Estimates, from a fitted model

Each compound, then its ML-estimated bulk modulus K [GPa]
LaAs2H2CO6, 48.2
Ti3Ni2As, 157
magnesium fluorozirconate, 54
NaTeO3, 65
Na3SiIO3, 36.1
Al10Rh2Ho, 108
KOs4Sb12, 100
In4Sn3, 41.7
Ir0.59Rh0.41, 316
Sr3Mn, 14.6
Mg2Ge0.04Si0.96O4, 138
Ga2SrHo2O7, 160
Co0.2Cd1.8AsO4F, 96
Zn0.96Cr0.006Cu0.03Pb0.004CO3, 126
CdNaF3 [Pm-3m], 58
BTe4Au, 31.3
Ca2VHN3, 83
Cr6Si5, 163
NdO3Zn, 155
NH4P4O6Br, 18.3
Zn8Ni5, 124
Fe4As2S11, 56
Ru7EuC9, 246
MnGe2, 93
Mn2Ce, 68
Rb2Mg(CO3)2, 49.8
B2Tb3, 65
PdCdBr4, 18.7
Zn2SbAs3, 56
Zn3C, 106
Ga0.0098Cu3N0.9702O0.05, 115
InTbS, 67